Approximate values from a learned model for known or invented materials (not simulated directly).

Compound  Symmetry  Method  Refractive index extrapolated to infinite wavelength
Sr2ScTaO6  C2/m  ML-r2SCAN shifted to the HSE06 gap  2.00
In2 S5  C2/c  ML-r2SCAN+rVV10 shifted to the HSE06 gap  2.60
Nb1 O6 Sr1 U1  P-31c  ML-r2SCAN+U shifted to the HSE06 gap  1.97
F19 Fr6 La1 Pa2  I-42m  ML-r2SCAN shifted to the HSE06 gap  1.537
C12H10N2NiO4  P1  ML-r2SCAN+rVV10 shifted to the HSE06 gap  1.76
Ag1 Rb1 S3 U1  Cmcm  ML-r2SCAN+rVV10 shifted to the HSE06 gap  2.29
Ba1 S4 Y2  Pnma  ML-r2SCAN+rVV10 shifted to the HSE06 gap  2.33
C18H24CuN6O10  P-1  ML-r2SCAN+rVV10 shifted to the HSE06 gap  1.69
Ba1 La1 Na1 O5 Si1  Ima2  ML-r2SCAN shifted to the HSE06 gap  1.78
C36H34N4Se4  P-1  ML-r2SCAN+rVV10 shifted to the HSE06 gap  2.03
ZrGeSe3Te  Cmc21  ML-r2SCAN+rVV10 shifted to the HSE06 gap  3.19
C6H2Cl4InN2Te4  Cmcm  ML-r2SCAN+rVV10 shifted to the HSE06 gap  2.69